Surrogate-model predictions

formula  space group  case  method  remark  result
SiC  F-43m  vacancy-mediated manganese diffusion, 3C, on C's site, paired with a vacancy of C, charge -1  ML-predicted r2SCAN  -  migration energy 4.95 eV
tetragonal rutile SnO2  -  first-neighbour pair formed by Sb occupying one Sn site and Li at a site normally held by Sn  ML-predicted HSE06  shallow levels aren't counted  thermodynamic 0/-1 level above the valence band 0.98 eV
crystalline InGaZnO4, with Ga and Zn ordered in rows  -  Cd occupying one Zn site in the first coordination shell of Sc on the In sublattice  ML-HSE06  -  binding energy for all-neutral constituents 0.07 eV
cubic Sc2O3  -  Cd_Sc substitution paired with substitutional In on the Sc sublattice  ML-HSE06  shallow levels aren't counted  0/-1 thermodynamic level below the CBM 4.67 eV